Ru3Te4 (P63/m) / ML-r²SCAN / d ln μ/d ln V of the magnetic moment μ 4.4
Hf15TaNbIn7Au7 (P4/mbm) / ML-r²SCAN / energy of the lowest-lying plasmon 14 eV
Ga4PbSb2Te (I-42m) / ML-r2SCAN+rVV10 / predicted SOC-corrected band gap 0.0 eV
Ca4Cu3Ag3Rh8Au2 (P4/mmm) / ML-r²SCAN / maximum plasma frequency 3.9 eV
Ni4B3 on InGaP2(110) / ML-r2SCAN with HSE06 band edges (remark: this method failed a lab check) / hole Schottky barrier 1.0 eV
SrCeScCu2HgSe6 (Cmcm) / ML-r²SCAN / predicted direct band gap deformation potential ∂Eg,dir/∂ln V 0.9 eV
Al5Ga4Sn2 (C2/m) / ML-r²SCAN / electronic density of states at the Fermi level N(EF) 0.35 per eV per atom
SrY2O4 (strontium yttrate) (Fd-3m), N_O, at the defect's most favorable μ limit / ML-r2SCAN with HSE06 band edges (remark: further charges may be stable) / formation energy at the VBM for charge state -1 4.5 eV
Ba3MgRe2O9 (P-3m1) / ML-r²SCAN / spin polarisation at the Fermi level 76 %
CuPb2Br8 (P-1) / ML-r2SCAN+U+rVV10 shifted to the HSE06 gap / threshold energy for direct absorption of 10 per micrometer 1.5 eV
Sc3SbO2 (Immm) / ML-r²SCAN / absorption cross section per particle volume (C_abs/V) for a small sphere immersed in water, 400 to 700 nm 18 μm²/μm³
BaAl2I8 (C2/m) / ML-r2SCAN+rVV10 shifted to the HSE06 gap / refractive index in the long-wavelength limit 1.9